Approximate values from a learned model for materials that may not exist (not simulated directly)

Task: estimate the ML-r²SCAN+rVV10 result for C$_{10}$H$_7$N$_3$O$_5$Mg (space group No. 9).
Answer: Young's modulus (Y) 35.3 GPa

Task: estimate the ML-r²SCAN result for magnesium zinc oxide (MgZn$_7$O$_8$) (space group No. 156).
Answer: Young's modulus (Y) 118 GPa